Compound  Symmetry  Theory  Result
Sr2CoAsN  Immm, orthorhombic  ML-DFT (r2SCAN)  imaginary part of the interband dielectric function at 1.5 eV 6.8
Al2HfSe5  R3m, rhombohedral  ML-r²SCAN+rVV10 shifted to the HSE06 gap  direct optical absorption onset E_onset at 10 μm⁻¹ 2.93 eV
K2PbTe3O12  P21/c, monoclinic  ML-r²SCAN shifted to the HSE06 gap  birefringence Δn at 589 nm 0.040
Mg2ZnIn2GaAs3Se3  Pmm2, orthorhombic  ML-r²SCAN + spin-orbit coupling  valence-band linear Rashba/Dresselhaus spin-splitting coefficient 0.1143 eV Å
nickel carbonate  R3c, rhombohedral  ML-r²SCAN+U  hydrostatic bulk modulus 133 GPa
film of R-3 Mo3Te4(10-11) on Pa-3 PdSb2(111)  -  ML-r²SCAN+rVV10  contact potential difference Φ(Mo3Te4) − Φ(PdSb2) 0.63 eV
Ba4MgFeN4  P4/mmm  ML-DFT (r2SCAN)  magnetic polarization J 0.002 T
NaTcF5  C2/c, monoclinic  ML-DFT (r2SCAN)  cohesive energy of the solid 4.33 eV/atom
Ta10MoN11  C2/m, monoclinic  ML-DFT (PBEsol)  crystal density 14.8 g/cc
HfCuCo  P4/nmm, tetragonal  ML-DFT (r2SCAN)  reflectivity for light of wavelength 450 nm 52.2 %
Zr3Al3Ni3Pd2Pb  Amm2, orthorhombic  ML-DFT (r2SCAN)  ρλ along the worst axis 95 ×10⁻¹⁶ Ω m²
BaIrBi3  Pmn21, orthorhombic  ML-DFT (r2SCAN)  bulk-to-shear modulus ratio 3.46
Ni5Ga2Sn  I4/mmm  ML-DFT (r2SCAN)  cohesive energy of the solid 4.26 eV/atom
Sr3Lu2O5Se  P4/mmm, tetragonal  ML-DFT (r2SCAN)  electron effective mass in the ab plane 0.40 m_e
V2AlNi  Pm-3m  ML-DFT (r2SCAN)  T_Debye 505 K
CdH2C2BrN3  C2/c, monoclinic  ML-r²SCAN+rVV10  c-axis hole mass mh,c 1.82 m_e